Machine-learning estimates for real and hypothetical materials (not simulated directly)

Ba3 La1 S1 Sr3 in Immm, no. 71 was studied in ML-r²SCAN (remark: probably metallic, and in good metals electrons carry most of the heat), where its minimum lattice contribution to the thermal conductivity equals 0.24 W/m·K.

Within ML-r²SCAN, MgTiF6 in R-3 is found to have an elastic tensor component C<sub>44</sub> of 50 GPa.

Within ML-r²SCAN, Rb2LiCr(CN)6 in Fm-3m is found to have a normalized volume derivative of the magnetic moment, (V/M)(dM/dV) of 0.0.

Within ML-r²SCAN, Mg2VAu9 in P4/mmm is found to have an absorptive part of the interband relative permittivity at 0.75 eV of 70.

Within ML-r²SCAN, Ac5 Al4 Y1 in P4/ncc, no. 130 is found to have a spectral extent of optical hyperbolicity of 0.00 eV.

Ba2RhPt3Ge4 in P-4m2 was studied in ML-r²SCAN, where its product of resistivity and electron mean free path along the least favourable axis equals 58 ×10⁻¹⁶ Ω m².

Pd1 Sb1 V6 in Pm-3, no. 200 was studied in ML-r²SCAN, where its longitudinal sound velocity v<sub>L</sub> equals 5.8 km/s.

Within ML-r²SCAN, Zr6Sc4Nb2Cr3C12 in P-3m1 is found to have an absolute DOS spin polarization at E<sub>F</sub> of 1 %.

ordered Ba<sub>0.5</sub>Sr<sub>0.5</sub>TeF<sub>6</sub> in R3, no. 146 was studied in ML-r²SCAN, where its vibrational zero-point energy equals 44 meV per atom.

Within ML-r²SCAN+U, O4 Ta1 Ti1 in I4<sub>1</sub>md, no. 109 is found to have a theoretical density of 7.2 g cm⁻³.

Within ML-r²SCAN, Ge1 Ir2 Pt8 in C2/m, no. 12 is found to have a charge-current spin polarization P<sub>j</sub> of 6 %.

Within ML-r²SCAN, Co1 O6 Pb2 Ru1 in P2<sub>1</sub>/c, no. 14 is found to have an absolute DOS spin polarization at E<sub>F</sub> of 27 %.